Estimates, from a fitted model

For each compound: ML-estimated enthalpy of formation from the elements [eV/atom]; ML-estimated mean atomic volume [Å³/atom]; ML-estimated melting point [K]; ML-estimated Debye characteristic temperature [K]; ML-estimated highest zone-centre phonon frequency [cm⁻¹]
Al8Cu5 -0.18 14.9 1091 447 346
Na3O4 -1.17 13.0 778 410 880
RhBr3 -0.59 26 730 164 247
Rb2PdBr4 -1.41 37 738 131 241
NaSrCu2B2O6F -2.29 11.8 1409 407 1430
ScFe2Si -0.50 13.2 1705 543 366
Ba2FeTi2O7 -3.09 14.5 1734 384 794
OsSi2 -0.39 14.0 1932 492 509